# Properties predicted by machine learning for materials that may not exist

Q: What does ML-r2SCAN meta-GGA give for the magnesium orthoborate (011) surface in No. 2?
A: The ionization potential is 6.33 eV.